Approximate values: calculated results with some random noise added.

The predicted migration barrier (within the (0 0 1) plane) for S migration by the vacancy mechanism in La2O3 (P-3m1, hexagonal, on O's site, paired with a vacancy of O, charge 0) (remark: At the highest saddle the closed shell isn't the lowest electronic state; In r2SCAN a state with 2 unpaired electrons is lower at the lowest form or the saddle, and no path was calculated in it), using approximate r2SCAN, is 3.47 eV.
The table lists the approximate HSE06 migration barrier (along [0 0 1]) for diffusion of interstitial Mo in gallium sesquioxide (C2/m, β-phase, 4+ charge state, unpaired electrons: 2) (remark: r2SCAN's barrier changed by +0.31 eV from the smaller supercell to the larger, so it may not be converged in the cell's size; In r2SCAN a form with the displaced host atom further from the guest, or the host further rearranged, lies up to 0.3 eV below the lowest compact form) as 1.20 eV.
As for diffusion of interstitial Ag in yttrium(III) fluoride (Pnma, orthorhombic, neutral charge state, unpaired electrons: 1), the migration barrier (along [0 1 0]) with approximate HSE06 comes out at about 0.5 eV.
For diffusion of interstitial F in boron nitride (P6_3/mmc, hexagonal, 1- charge state), the migration barrier (within the (0 0 1) plane) expected from approximate r2SCAN is about 0.4 eV.
Result for H migration by the interstitial mechanism in InGaZnO4 (P2/m, ordered crystalline, charge +1), approximate r2SCAN level, migration barrier (along [0 1 0]): 0.32 eV.
Approximate HSE06 migration barrier (along [0 0 1]) for diffusion of interstitial Mg in hafnium(IV) oxide (Pca2_1, polar orthorhombic, 2+ charge state): about 2.13 eV.
The approximate HSE06 result for the migration barrier (in all three dimensions) of diffusion of interstitial W in titanium(IV) oxide (I4_1/amd, anatase, 6+ charge state) (remark: In r2SCAN a form with the displaced host atom further from the guest, or the host further rearranged, lies up to 0.5 eV below the lowest compact form) is 2.25 eV.
Based on approximate r2SCAN, the migration barrier (along [0 0 1]) for migration of the S_O–V_O pair in tin(IV) oxide (P4_2/mnm, rutile, 2+ charge state) is estimated at about 2.64 eV.
When Ge migration by the interstitial mechanism in TiO2 (P42/mnm, rutile, charge +4) (remark: The test that the top is a first-order saddle didn't settle) is treated with approximate r2SCAN, the migration barrier (along [0 0 1]) is about 0.36 eV.
As for H migration by the interstitial mechanism in GaP (F-43m, zinc-blende, charge +1), the migration barrier (in all three dimensions) with approximate HSE06 comes out at about 0.91 eV.
